Estimates from a network trained on simulations for possibly hypothetical materials

We ran ML-r2SCAN+rVV10 on amorphous Zr28.3B8O54.2N9.6 (remark: a learned potential made the glass) and found that its Young modulus is 130 GPa.
When monoclinic In7Co8PdO23 (Pm) is calculated with ML-hybrid DFT (HSE06), the estimated energy gap is 1.90 eV.
We ran ML-HSE06+SOC on the junction between In0.5Ga0.5As0.6875Sb0.3125 and InxAl1−xAs (x = 0.75) on a (001) GaSb substrate (remark: this method failed a lab check) and found that its Ev(In0.5Ga0.5As0.6875Sb0.3125) - Ev(In0.75Al0.25As) is 0.36 eV.
When monolayer GeSe supported on Pd(100) is calculated with ML-r2SCAN+rVV10 with HSE06 band edges (remark: this method failed a lab check), the Schottky barrier height for electrons is 0.84 eV.
We ran ML-DFT (r2SCAN) on amorphous C57Se25Ta18 oxide (remark: a learned potential made the glass) and found that its dielectric constant κ (static) is 9.3.
When Y5O4(TeO3)2Br3 (C2/m) is calculated with ML-hybrid DFT (HSE06), the estimated energy gap is 4.57 eV.
When Mg3Re12Ag3F26 (P4/mmm) is calculated with ML-DFT (r2SCAN), the heat of formation is -2.04 eV atom⁻¹.
We ran ML-HSE06 on a learned potential's paths on interstitial Nb diffusion in monoclinic RuNbO5 (Cc) (ion charge: 2, path: the easiest) and found that its migration energy barrier is 1.62 eV.
We ran ML-r2SCAN+rVV10 on monoclinic Tl3CeAc2Te6 (C2/m) and found that its incompressibility is 31.0 GPa.
We ran ML-DFT (r2SCAN) on a neutral Te vacancy in Th4Te5 (I4/m) (Te-rich) and found that its E_f is 3.85 eV.
When amorphous Se-Ge-As (24 at.% Ge and 3 at.% As, balance Se) is calculated with ML-r2SCAN+rVV10 (remark: a learned potential made the glass), the mass density ρm is 4.13 g cm⁻³.
When Lu(OH)3 (P1) is calculated with ML-DFT (r2SCAN) (remark: without LO-TO splitting), the top zone-centre optical mode is 3775 cm^-1.
We ran ML-RPBE on the (101) surface of TaBe2B2 (I4/mmm) and found that its DFT-RPBE adsorption energy E_ads of C is 1.87 eV.
When monoclinic AlHf2TaO8 (P2) is calculated with ML-hybrid DFT (HSE06), the estimated energy gap is 5.51 eV.
We ran ML-DFT (r2SCAN) on amorphous Si0.845N0.155:H (16 at.% H, density 2.310 g/cm³) (remark: a learned potential made the glass) and found that its dielectric constant κ (static) is 14.3.
We ran ML-r2SCAN and r2SCAN+rVV10 on MgZnTe2 (Pmc21) and found that its high-frequency dielectric constant is 6.13.